Co2GeAs (Pnma), (102) surface by ML-r²SCAN+rVV10 → surface energy 1.81 J/m²
KCuS (Pnma), $\mathrm{Ru_{Cu}}$ by ML-r²SCAN+rVV10 with HSE06 band edges (remark: further charges may be stable) → transition level above valence band (0/-1) 2.56 eV
BaCaMgAs$_2$ (Cmc2$_1$) by ML-r²SCAN+rVV10 → mean electron effective mass 0.39 electron masses
AlCrO$_2$(OH)$_2$ (Pm) by ML-r²SCAN+U and HSE06 → electronic permittivity 3.60
LaCoIr$_2$Ga$_4$ (R$\bar{3}$m), (01$\bar{1}$8) facet by ML-DFT (r2SCAN) → surface energy 1.26 J/m²
1L-BiOBr/Bi(01$\bar{1}$2) by ML-r²SCAN+rVV10 with HSE06 band edges (remark: this method failed a lab check) → electron barrier -0.34 eV
ScCuGa$_5$ (P4/mmm) by ML-DFT (r2SCAN) → plasma frequency 6.24 eV
Nd$_2$Ga$_2$Ge$_5$Te$_{10}$ (R$\bar{3}$m) by ML-DFT (r2SCAN) → resistivity at 300 K 149 μΩ cm